Neural-network predictions for real and hypothetical materials (not first-principles results):

CuPd (110)/C-terminated Ti3AlC (001) (antiperovskite structure) interface | ML-r²SCAN+rVV10 (remark: this method failed a lab check) | work of separation 3.7 J/m²
Mg (0001)/ZnO (10−10) (wurtzite structure) interface | ML-r²SCAN+rVV10 (remark: this method failed a lab check) | work of separation 1.6 J/m²
Al (001)/V-terminated V2AlC (0001) (211 MAX structure) interface | ML-r²SCAN+rVV10 (remark: this method failed a lab check) | work of separation 4.2 J/m²
Os (0001)/Ni2B (112) (CuAl2 structure) interface | ML-r²SCAN+rVV10 (remark: this method failed a lab check) | work of separation 4.8 J/m²
TiAl (101)/NaTaO3 (001) (orthorhombic perovskite structure) interface | ML-r²SCAN+rVV10 (remark: this method failed a lab check) | work of separation 1.8 J/m²
Cd(0001) on Al-ended Ti3AlC2(0001) (312 MAX structure) | ML-r²SCAN+rVV10 (remark: this method failed a lab check) | work of separation 1.4 J/m²
NiAl (110)/MgWO4 (010) (wolframite structure) interface | ML-r²SCAN+rVV10 (remark: this method failed a lab check) | work of separation 0.6 J/m²
Al (111)/TiC (001) (rock salt structure) interface | ML-r²SCAN+rVV10 (remark: this method failed a lab check) | work of separation 2.1 J/m²
Re (0001)/MgCO3 (10−14) (calcite structure) interface | ML-r²SCAN+rVV10 (remark: this method failed a lab check) | work of separation 0.6 J/m²
Sc (0001)/AlPO4 (10−12) (berlinite structure) interface | ML-r²SCAN+rVV10 (remark: this method failed a lab check) | work of separation 2.0 J/m²
Tl (0001)/Hf-terminated HfB2 (0001) (aluminium diboride structure) interface | ML-r²SCAN+rVV10 (remark: this method failed a lab check) | work of separation 2.3 J/m²
Ag (001)/PbWO4 (101) (scheelite structure) interface | ML-r²SCAN+rVV10 (remark: this method failed a lab check) | work of separation 0.5 J/m²
Au (001)/WB (110) (α-MoB structure) interface | ML-r²SCAN+rVV10 (remark: this method failed a lab check) | work of separation 2.6 J/m²
Pb (111)/C (111) (diamond structure) interface | ML-r²SCAN+rVV10 (remark: this method failed a lab check) | work of separation 0.5 J/m²
Cu3Au(111) on LiYF4(101) (scheelite structure) | ML-r²SCAN+rVV10 (remark: this method failed a lab check) | work of separation 0.4 J/m²
Nb (110)/YF3 (111) (β-YF3 structure) interface | ML-r²SCAN+rVV10 (remark: this method failed a lab check) | work of separation 1.0 J/m²
AgMg (110)/LiCl (110) (rock salt structure) interface | ML-r²SCAN+rVV10 (remark: this method failed a lab check) | work of separation 0.4 J/m²
Cr (110)/Co-terminated CoSi (111) (FeSi structure) interface | ML-r²SCAN+rVV10 (remark: this method failed a lab check) | work of separation 4.1 J/m²
La(111) on Ti-ended Ti3AlC2(0001) (312 MAX structure) | ML-r²SCAN+rVV10 (remark: this method failed a lab check) | work of separation 2.8 J/m²
Ir (001)/Bi2O3 (−101) (bismite structure) interface | ML-r²SCAN+rVV10 (remark: this method failed a lab check) | work of separation 1.6 J/m²
Zn (0001)/Sn-terminated Ti2SnC (0001) (211 MAX structure) interface | ML-r²SCAN+rVV10 (remark: this method failed a lab check) | work of separation 1.2 J/m²
W (110)/TiC (110) (rock salt structure) interface | ML-r²SCAN+rVV10 (remark: this method failed a lab check) | work of separation 5.6 J/m²
Mo (110)/RuO2 (101) (rutile structure) interface | ML-r²SCAN+rVV10 (remark: this method failed a lab check) | work of separation 4.4 J/m²
Pt (111)/Pt2Si (100) (ThH2 structure) interface | ML-r²SCAN+rVV10 (remark: this method failed a lab check) | work of separation 3.6 J/m²
Ga (010)/LiF (110) (rock salt structure) interface | ML-r²SCAN+rVV10 (remark: this method failed a lab check) | work of separation 0.4 J/m²
Pt (111)/Sc2O3 (110) (bixbyite structure) interface | ML-r²SCAN+rVV10 (remark: this method failed a lab check) | work of separation 1.4 J/m²
Tl (0001)/MoO2 (−101) (tugarinovite structure) interface | ML-r²SCAN+rVV10 (remark: this method failed a lab check) | work of separation 0.6 J/m²
Mg (0001)/NbB (111) (CrB structure) interface | ML-r²SCAN+rVV10 (remark: this method failed a lab check) | work of separation 2.4 J/m²
Fe (110)/BN (0001) (layered boron nitride structure) interface | ML-r²SCAN+rVV10 (remark: this method failed a lab check) | work of separation 0.6 J/m²
Pb (001)/C-terminated Ti3AlC (001) (antiperovskite structure) interface | ML-r²SCAN+rVV10 (remark: this method failed a lab check) | work of separation 1.4 J/m²
Al (111)/NaF (001) (rock salt structure) interface | ML-r²SCAN+rVV10 (remark: this method failed a lab check) | work of separation 0.3 J/m²
Al (001)/Li3PO4 (010) (lithiophosphate structure) interface | ML-r²SCAN+rVV10 (remark: this method failed a lab check) | work of separation 0.4 J/m²